## AgHg2AlS4 (space group Pmn21), antisite Hg on the Al sublattice
ML-r2SCAN with HSE06 band edges results
remark: further charges may be stable
(0/-1) charge transition level above the VBM: 0.45 eV

## Ba4Bi3H21C11 (space group Imm2)
ML-r2SCAN, quasi-harmonic to first order results
direction-averaged linear expansion coefficient αL(300 K) computed with the r2SCAN functional: 19.1 ×10⁻⁶ K⁻¹

## ZrF4 (space group I4/mmm), F vacancy, in the growth that favours it most
ML-r2SCAN+rVV10 with HSE06 band edges results
remark: further charges may be stable
formation energy with the Fermi level at midgap: -2.19 eV

## V2Co2Rh (space group P4/mbm), (201) surface
ML-r2SCAN results
surface energy per unit area: 2.58 J m-2